| Crystal | Symmetry | Functional | R at λ = 550 nm [%] |
|---|---|---|---|
| ScInSi2F2 | I-4 | ML-r2SCAN | 47.0 |
| monoclinic Pd4Sr3Ge2 | No. 12 | ML-r2SCAN | 50.9 |
| tetragonal WCuO3 | No. 81 | ML-r2SCAN | 26.2 |
| trigonal Y4MgLaO8 | No. 164 | ML-r2SCAN | 9.7 |